{"compound": "monoclinic dysprosium(III) oxide", "space_group": "#12", "system": "Eu atom occupying a Dy lattice site (EuDy)", "method": "ML-r2SCAN with HSE06 band edges", "remark": "further charges may be stable; 4f levels left out", "trap depth Ec − Et (0/−) [eV]": 2.08}
{"compound": "cubic ScNaRb2H6", "space_group": "#225", "method": "ML-r2SCAN", "cell volume per atom [A^3/atom]": 16.4}
{"compound": "monoclinic Sc5Y", "space_group": "#8", "method": "ML-r2SCAN", "stiffness coefficient c33 [GPa]": 106}
{"compound": "SrPuH2Cl8", "space_group": "C2/m", "method": "ML-r2SCAN+rVV10", "predicted Eg (with SOC) [eV]": 1.12}
{"compound": "orthorhombic BeMgGeB5", "space_group": "#33", "method": "ML-r2SCAN", "longitudinal acoustic velocity [km/s]": 9.45}
{"compound": "orthorhombic ZnNiC2N4", "space_group": "#24", "method": "ML-r2SCAN", "cohesive energy (E_coh) [eV per atom]": 5.04}
{"compound": "monoclinic HfMnCu2Se4", "space_group": "#14", "method": "ML-r2SCAN+rVV10", "site magnetic moment (max.) [μB]": 4.4}
{"compound": "LuMg3Pd4", "space_group": "Im-3m", "method": "ML-r2SCAN", "percentage of solar radiation absorbed by an opaque slab [%]": 27.8}